# Surrogate-model predictions for possibly hypothetical materials (not simulated directly)

Formula	Symmetry	System	Functional	Remark	Result
Ag3CaP2	C2/m	neutral Ag monovacancy, silver-rich environment	ML-r²SCAN	-	energy of formation 0.26 eV
RbEuSnS4	P212121	-	ML-r2SCAN+rVV10	without LO-TO splitting	maximum zone-center phonon frequency (no LO-TO splitting) 372 cm⁻¹